AgPtPS2 (space group No. 36), Ag interstitial migration, ion charge: 1, path: the easiest
functional: ML-r²SCAN on a learned potential's paths
activation barrier for hopping: 0.2 eV

Hf0.5Lu0.5O0.82N0.62 glass
functional: ML-DFT (r2SCAN)
remark: a learned potential made the glass
zero-frequency dielectric constant: 21

Ta2O5–SiO2–Al2O3 glass (45 mol% Ta2O5, 45 mol% SiO2, 10.1 mol% Al2O3)
functional: ML-r²SCAN with HSE06's shift
remark: a learned potential made the glass; this method failed a lab check
estimated E_Tauc: 4.9 eV

Ge17Te35Se48 glass (at.%)
functional: ML-r²SCAN+D3
remark: a learned potential made the glass
form. energy: 0.0 eV per atom